Estimates for ideal, clean interfaces

InSe(0001) [R3m] covered by V3Sn(100) [Pm-3n] | ML-estimated r²SCAN+rVV10 (remark: this method failed a lab check: work of separation) | work of separation: 1.48 J/m²
BP(110) [F-43m] covered by Ir(100) [Fm-3m] | ML-estimated r²SCAN+rVV10 (remark: this method failed a lab check: work of separation) | work of separation: 4.73 J/m²
Pm-3m YZn(100) on Pnma Ni3B(001) | ML-estimated r²SCAN+rVV10 | work of separation: 4 J/m²
TaN(100) [Fm-3m] covered by Ta2Si(101) [I4/mcm] | ML-estimated r²SCAN+rVV10 | work of separation: 3.59 J/m²
W(110) [Im-3m] covered by Cu3Al(001) [Pmmn] | ML-estimated r²SCAN+rVV10 | work of separation: 4 J/m²
I4/mmm Pa(110) on I4/mmm WSi2(001) | ML-estimated r²SCAN+rVV10 | work of separation: 3.77 J/m²
Nb2C(100) [Pnma] covered by Au(100) [Fm-3m] | ML-estimated r²SCAN+rVV10 | work of separation: 3.4 J/m²
Ge(111) [Fd-3m] covered by LaZn5(0001) [P6/mmm] | ML-estimated r²SCAN+rVV10 (remark: this method failed a lab check: work of separation) | work of separation: 2.01 J/m²
C2/m NbSb2(10-1) on P63/mmc Nb4AlC3(0001) | ML-estimated r²SCAN+rVV10 | work of separation: 2.57 J/m²
Fm-3m TaN(100) on P6/mmm Li3N(11-20) | ML-estimated r²SCAN+rVV10 (remark: this method failed a lab check: work of separation) | work of separation: 2.37 J/m²
Pb2ZrTiO6(100) [I4mm] [perovskite (110)] covered by Au(100) [Fm-3m] | ML-estimated r²SCAN+rVV10 (remark: this method failed a lab check: work of separation) | work of separation: 0.94 J/m²
TaN(100) [Fm-3m] covered by CrB(010) [Cmcm] | ML-estimated r²SCAN+rVV10 | work of separation: 3.56 J/m²
Fd-3m TiW(110) [bcc (110)] on Fm-3m Co2MnAl(110) | ML-estimated r²SCAN+rVV10 | work of separation: 4.69 J/m²
BaNiO3(10-10) [P6_3/mmc] covered by Hf(10-11) [P6_3/mmc] | ML-estimated r²SCAN+rVV10 (remark: this method failed a lab check: work of separation) | work of separation: 5.65 J/m²
Ce(111) on YAlO3(010) (orthorhombic perovskite structure) | ML-estimated r²SCAN+rVV10 (remark: this method failed a lab check: a work of adhesion's change between two substrates) | work of separation: 2.99 J/m²
P-4m2 InGaP2(112) [zincblende (110)] on Pbam Bi2Al4O9(010) | ML-estimated r²SCAN+rVV10 | work of separation: 0.53 J/m²
BiVO4(010) [Pbcn] covered by Ta2C(0001) [P-3m1] | ML-estimated r²SCAN+rVV10 (remark: this method failed a lab check: work of separation) | work of separation: 3.07 J/m²
Nb5Si3(100) [I4/mcm] covered by NiGe(011) [Pnma] | ML-estimated r²SCAN+rVV10 | work of separation: 3.44 J/m²
NaTaO3(120)/AgMg(110) interface | ML-estimated r²SCAN+rVV10 (remark: this method failed a lab check: a work of adhesion's change between two substrates) | work of separation: 0.73 J/m²
WC(11-20) [P-6m2] covered by Fe4N(100) [Pm-3m] | ML-estimated r²SCAN+rVV10 | work of separation: 5.21 J/m²
I41md TaP(101) on I-42d AgInTe2(110) | ML-estimated r²SCAN+rVV10 (remark: this method failed a lab check: work of separation) | work of separation: 1.68 J/m²
TaNi3(100) [Pmmn] covered by Ni2In3(01-11) [P-3m1] | ML-estimated r²SCAN+rVV10 | work of separation: 2.98 J/m²
Bi2Se3(0001) [R-3m] covered by Ag(100) [Fm-3m] | ML-estimated r²SCAN+rVV10 (remark: this method failed a lab check: work of separation) | work of separation: 0.79 J/m²
PbI2(0001) [P6_3mc] covered by NbAs(103) [I4_1md] | ML-estimated r²SCAN+rVV10 (remark: this method failed a lab check: work of separation) | work of separation: 0.31 J/m²
Ga2Se3(010) [Cc] covered by PbSe(110) [Fm-3m] | ML-estimated r²SCAN+rVV10 | work of separation: 0.57 J/m²
VB2(10-11) [P6/mmm] covered by TaSi2(0001) [P6_422] | ML-estimated r²SCAN+rVV10 | work of separation: 3.7 J/m²
InPO4(010) [Cmcm] covered by ThIr5(10-10) [P6/mmm] | ML-estimated r²SCAN+rVV10 (remark: this method failed a lab check: work of separation) | work of separation: 2.38 J/m²
Ca3WO6(001) [P2_1/c] covered by RbF(100) [Fm-3m] | ML-estimated r²SCAN+rVV10 | work of separation: 1.09 J/m²
Ge2Sb2Te5(0001) [P-3m1] covered by Au(111) [Fm-3m] | ML-estimated r²SCAN+rVV10 (remark: this method failed a lab check: work of separation) | work of separation: 0.72 J/m²
InN(10-10) [P6_3mc] covered by Ti3Se4(11-20) [P6_3/m] | ML-estimated r²SCAN+rVV10 (remark: this method failed a lab check: work of separation) | work of separation: 0.95 J/m²
OsAl2(001) [I4/mmm] covered by WB(112) [I4_1/amd] | ML-estimated r²SCAN+rVV10 (remark: this method failed a lab check: work of separation) | work of separation: 3.7 J/m²
Cmcm SrSn(001) on C2/m In2Si2O7(010) | ML-estimated r²SCAN+rVV10 (remark: this method failed a lab check: work of separation) | work of separation: 2.05 J/m²